# A fitted model's guesses for possibly hypothetical materials

* KOBr (No. 59): ML-r2SCAN+rVV10 bulk modulus 15 GPa
* Al2SiO5 (101) with a Pt (001) overlayer: ML-r2SCAN+rVV10 (remark: this method failed a lab check) work of separation 0.9 J/m²
* Sr4Cu2AgPt (No. 62): ML-DFT (r2SCAN) formation energy -0.3 eV per atom
* ZrRu2 (No. 191), pair of Ru_Zr and Zr_Ru antisite defects, charge: 0: ML-DFT (r2SCAN) energy to exchange two nearby atoms 1.9 eV
* KLaMgTeO6 (No. 7): ML-DFT (r2SCAN) mean electron effective mass 0.6 electron masses
* ScPd2Ge (Pm): ML-DFT (r2SCAN) formation energy -0.8 eV per atom
* Ba2NiZn (No. 160): ML-DFT (r2SCAN) (remark: without LO-TO splitting) highest zone-center phonon frequency 197 cm⁻¹
* Cs3OCl (No. 62): ML-r2SCAN+rVV10 hole mass 6 m_e
* Li4Cd2CuRh2F17 (P-1): ML-DFT (r2SCAN) hole mass 15 m_e
* NO(AsO4) (No. 85): ML-r2SCAN+U bulk modulus 29 GPa
* Sr2AuO2Br (No. 166), V_Br: ML-hybrid DFT (HSE06) (remark: further charges may be stable) transition level above valence band (+1/0) 2.8 eV
* Na2MnSe2 (No. 36), Mg_Na, at the chemical potential limit most favorable to the defect: ML-r2SCAN with HSE06 band edges (remark: further charges may be stable) formation energy with Fermi level in mid gap 0.3 eV